# Estimates from a network trained on simulations for possibly hypothetical materials (not first-principles results)

Calculations on Tb2Sc2SnGeO (space group C2/m) with ML-DFT-r2SCAN yield a rigidity modulus of 57 GPa.